1. Yb3Ge5 in contact with AlGaN2(0001): ML-r2SCAN interface energy 1.36 J m⁻²
2. amorphous W15Ge10Te75: ML-r2SCAN+rVV10 (remark: a learned potential made the glass) E_form 0.02 eV per atom